Rb₃BiV₂S₉ (space group P3̄m1) / ML-r2SCAN shifted to the HSE06 gap + SOC / refractive index at 589 nm (along c): 2.9